A fitted model's guesses (not first-principles results).

According to ML-r²SCAN+rVV10, Na₃La₄Bi₂F₆ in C2/c has a bulk modulus of elasticity of 46 GPa.
At the ML-r²SCAN+rVV10 level, CH₁₀GaFN₂O₆P₂ in Cmcm shows a bulk modulus of elasticity of 36 GPa.
At the ML-r2SCAN meta-GGA level, BaCo₂Th₉ in P6/mmm shows a bulk modulus of elasticity of 46 GPa.
According to ML-r2SCAN meta-GGA, V5Tc4In in P4/mmm has a bulk modulus of elasticity of 210 GPa.
According to ML-r2SCAN meta-GGA, NiGe₂P₃Pt₅ in I4₁md has a bulk modulus of elasticity of 173 GPa.
According to ML-r2SCAN meta-GGA, Ca₈ZnIn₂ in C2/m has a bulk modulus of elasticity of 25 GPa.
According to ML-r2SCAN meta-GGA, Li₅Zn in P6̄2m has a bulk modulus of elasticity of 21 GPa.
At the ML-r2SCAN meta-GGA level, La3Mg3Ga9Cu5 in P2/m shows a bulk modulus of elasticity of 77 GPa.
At the ML-r²SCAN+rVV10 level, BaGa in P6₃/mmc shows a bulk modulus of elasticity of 17 GPa.
At the ML-r2SCAN meta-GGA level, Ca3Ba2B3 in Cmcm shows a bulk modulus of elasticity of 20 GPa.
According to ML-r²SCAN+U, CaV₃O₇ in Pnma has a bulk modulus of elasticity of 48 GPa.
According to ML-r2SCAN meta-GGA, BaAuAs₃ in I4mm has a bulk modulus of elasticity of 59 GPa.
According to ML-r²SCAN+rVV10, Zn2TeS in C2221 has a bulk modulus of elasticity of 60 GPa.
According to ML-r2SCAN meta-GGA, Zr3Al4Ag2PtAu2 in P4mm has a bulk modulus of elasticity of 137 GPa.
At the ML-r2SCAN meta-GGA level, Sc3V2Ga5Au6O20 in Fmm2 shows a bulk modulus of elasticity of 132 GPa.
According to ML-r2SCAN meta-GGA, Y(OH)2Cl in P21/m has a bulk modulus of elasticity of 53 GPa.